Estimates, from a fitted model

Columns: ML-estimated formation enthalpy per atom [eV/atom]; ML-estimated melting point [kelvins]; ML-estimated bulk modulus B [GPa]
Eu3Ge2: -0.81 1502 39.2
KSeO3: -1.35 690 20.9
Cs5IrIO6: -1.45 977 27.4
Tm2Co2Sb: -0.60 1550 94
Co6Mo7: -0.04 1654 255
Sr4IrAu6F30: -2.10 678 23.3
GaPrH4: -0.45 953 56
Rb3EuI6: -1.63 839 11.3